Surrogate-model predictions for possibly hypothetical materials:

crystal & symmetry & case & theory & remark & result \\
\hline
K$_{3}$PaSe$_{8}$ & I$\bar{4}$2m & Sr-for-K substitution & ML-r2SCAN+rVV10 with HSE06 band edges & further charges may be stable & E(0/-1) - E$_{VBM}$ 1.76 eV \\
Pt$_{7}$Ni$_{10}$ & Cmce & - & ML-r2SCAN & - & plasma energy ħω_p 4.69 eV \\